junction between AlSb₀.₅As₀.₅ and Al₀.₁₈₇₅In₀.₈₁₂₅P, pseudomorphic on In₀.₃₇₅Al₀.₆₂₅As(001); ML-HSE06 + spin-orbit coupling (remark: this method failed a lab check); barrier height for electrons going from AlAs₀.₅Sb₀.₅ to In₀.₈₁₂₅Al₀.₁₈₇₅P: -0.29 eV
beta-Co, Ag at infinite dilution; ML-r²SCAN; solution energy referenced to the solute's elemental chemical potential: 1.72 eV
monoclinic CuBiSb₂ (copper bismuth antimonide) [C2/m, #12], (31-1) surface plane; ML-r2SCAN+rVV10; E_vac − E_F: 4.31 eV
Sr3Sn on amorphous HfSiO4; ML-r²SCAN (remark: a learned potential made the glass); work of adhesion W_ad for rigid separation: 2.46 J m-2
Sc21O24P5 [P312]; ML-r2SCAN, quasi-harmonic to first order; mean linear thermal expansion coefficient at room temperature from r2SCAN: 8.1 ×10⁻⁶ K⁻¹
a-As₁₃Ge₁₄Sb₃₉Se₃₄; ML-r2SCAN with HSE06's shift (remark: a learned potential made the glass; this method failed a lab check); predicted Tauc gap: 0.61 eV
a-B₂₇S₁₉Zn₅₄; ML-r2SCAN+rVV10 (remark: a learned potential made the glass); formation energy per atom: -0.11 eV/atom
double-layer ThSe₂; ML-r2SCAN+rVV10 (remark: this method failed a lab check); W_sep: 0.309 J m-2
La [P63/mmc], dilute Al solute; ML-r²SCAN; solution energy referenced to the solute's elemental chemical potential: -0.65 eV
monoclinic NaTlAl₂Cl₈ (sodium thallium aluminum chloride) [P2/c, #13]; ML-r2SCAN+rVV10; hole mass: 5.3 m₀
LaBO3 [P21/m]; ML-r²SCAN; static k value: 16.1
a-Si₀.₆₆Nb₀.₂₉Al₀.₀₅O₂.₁₂; ML-r2SCAN+rVV10 (remark: a learned potential made the glass); density (d): 2.81 g/cm^3
P-43m Cu₃NbSe₄ (110)/F-43m SiC (111)B interface; ML-r2SCAN+rVV10 (remark: this method failed a lab check); ideal work of separation: 1.49 J m-2
La6RuRhIn2 [R-3]; ML-r²SCAN; formation enthalpy: -0.51 eV/atom
Nb₂CS₂/single-layer MoTe₂ junction; ML-r2SCAN+rVV10; work of adhesion W_adh for rigid separation: 0.36 J m-2
junction between In₀.₁₂₅Ga₀.₈₇₅As₀.₈₁₂₅P₀.₁₈₇₅ and Ga₀.₃₇₅In₀.₆₂₅As, pseudomorphic on GaAs(001); ML-HSE06 + spin-orbit coupling (remark: this method failed a lab check); barrier height for holes going from In₀.₁₂₅Ga₀.₈₇₅As₀.₈₁₂₅P₀.₁₈₇₅ to In₀.₆₂₅Ga₀.₃₇₅As: -0.27 eV